Machine-learning estimates, not calculations

SiC (F-43m), +2 state of Ba on the C site paired with a C vacancy, 3C | surrogate HSE06 | migration barrier 5.62 eV
wurtzite GaN, vacant Ga site paired with an extra Li atom between lattice sites at nearest-neighbour distance | ML-HSE06 | binding energy (attraction positive) for v_Ga(0) + Li_i(+1) → v_Ga–Li_i(+1) 1.09 eV
monoclinic HfO2 (P21/c), N at an interstitial site next to the F_i defect | surrogate HSE06 (remark: shallow levels aren't counted) | transition level above valence band (+2/+1) 1.44 eV
zinc-blende GaAs (F-43m), extra, interstitial Na atom beside a Si atom occupying a Ga site | ML-estimated HSE06 | fixed-charge binding energy for Si_Ga(+1) + Na_i(+1) → Si_Ga–Na_i(+2) -0.37 eV
monoclinic Ga2O3, substitutional N on the O site in the first coordination shell of a single Cr interstitial | ML-estimated HSE06 | complex binding energy for total charge +2 0.98 eV
Hf0.5Zr0.5O2 in hafnia's polar orthorhombic form, with Hf and Zr in alternate (001) planes, W on Hf's site next to a vacancy of Hf | estimated HSE06 (remark: shallow levels aren't counted) | thermodynamic charge transition level (-2/-3) from the valence band 3.89 eV